Estimates for ideal, clean interfaces

We ran ML-estimated r2SCAN+rVV10 on Pm-3m ZrRh3(111) on Fd-3m Si(110) (remark: this method failed a lab check: work of separation) and found that its separation work is 4 J/m^2.

When P63/mmc Ru2B3(10-12) on Pm-3m LaMg(100) is calculated with ML-estimated r2SCAN+rVV10, the separation work is 3.56 J/m^2.

We ran ML-estimated r2SCAN+rVV10 on cubic RhSi(110) covered by tetragonal Mo5Si3(100) and found that its separation work is 3.87 J/m^2.

We ran ML-estimated r2SCAN+rVV10 on P42/n Zr3Si(110) on P63/mcm Zr5Ge3(10-10) and found that its separation work is 3.69 J/m^2.

We ran ML-estimated r2SCAN+rVV10 on Al3Sc(111) on a Hf-terminated aluminium diboride-type HfB2(0001) substrate (remark: this method has passed no lab check, and failed one on pairs that react) and found that its ideal work of separation (W_sep) is 3.65 J/m^2.

We ran ML-estimated r2SCAN+rVV10 on cubic ThN(100) covered by δ-NbN(100) and found that its separation work is 2.44 J/m^2.

We ran ML-estimated r2SCAN+rVV10 on trigonal InSiTe3(0001) covered by orthorhombic W2C(101) (remark: this method failed a lab check: work of separation) and found that its separation work is 1.98 J/m^2.

We ran ML-estimated r2SCAN+rVV10 on rhombohedral Ba3As2O8(0001) covered by bcc Na(110) (remark: this method failed a lab check: work of separation) and found that its separation work is 0.47 J/m^2.